crystal & symmetry & theory & result \\
\hline
Bi$_8$Pd$_8$Sc$_3$V$_3$ & P3m1 & ML-r2SCAN & formation energy -0.45 eV per atom \\
InP(110) contacted by ScCu & - & ML-r2SCAN & interface energy -1.49 J/m² \\